Estimates, from a fitted model

For each compound: ML-estimated highest phonon frequency [cm⁻¹]; ML-estimated mean atomic volume [Å³]; ML-estimated melting point [K]; ML-estimated polycrystalline bulk modulus [GPa]; ML-estimated heat of formation [eV/atom]
CuS0.8Se0.2O4 | 1225, 11.58, 930, 60, -1.2
FeNaPHO5 | 2181, 10.41, 1000, 78, -2.1
CaIr0.29Pt0.71O3 | 672, 11.44, 1700, 160, -1.8
R-3m Ga2Ta5C3 | 671, 13.44, 2400, 240, -0.60
MoCs3O8 | 920, 19.08, 860, 27, -1.4
Mg8SrN6 | 590, 12.62, 1800, 110, -0.9
Eu2B2SO9 | 1303, 11.04, 1300, 110, -2.8
KTa3Se2O12 | 980, 14.94, 1400, 62, -2.3
Tl2Li2B10O17 | 1619, 11.38, 910, 40, -2.4
Pbca PdCl4 | 431, 24.3, 390, 16, -0.41
InRbLi2P2O8 | 1158, 12.60, 1400, 55, -2.5
CuRbF3 | 485, 14.40, 1100, 49, -2.4
GeB2 | 931, 11.03, 1600, 150, -0.02
CsS2 | 545, 34.1, 720, 12, -0.9
HgLa2O4 | 596, 17.18, 1800, 90, -2.8
GdErO3 | 619, 14.17, 2500, 150, -3.9
Sb1.9P0.1Se3 | 273, 27.2, 830, 29, -0.24
F222 KAgN2O4 | 1294, 15.95, 520, 20, -0.57
Pd3NiCs6Br2Cl18 | 355, 29.8, 630, 13, -1.4
Ca0.38Sr0.62WO4 | 923, 13.65, 1700, 80, -2.8
Sn2Fe2Ba | 225, 23.8, 1300, 54, -0.25
Li14Ge3As4O23 | 922, 10.54, 1300, 69, -2.1
GeO7I2 | 839, 14.66, 750, 33, -0.74
Rb6LiGaPd3Se8 | 364, 29.4, 960, 23, -1.0
CsSe | 212, 43.9, 890, 14, -1.1
Pnma PdCsBr3 | 246, 33.2, 740, 12, -1.2
Mn1.091Al1.508Ga0.4O4 | 769, 10.14, 2000, 200, -2.9
K2NaAl0.8V0.2F6 | 590, 13.90, 1200, 50, -3.4
Na3SO8 | 1210, 13.28, 600, 31, -1.1
MnO2Na2 | 474, 12.98, 1300, 66, -1.8
BeZn2P2PtO10 | 1199, 11.69, 1300, 90, -2.1
CeZn2P5Si2 | 502, 20.0, 1500, 80, -0.65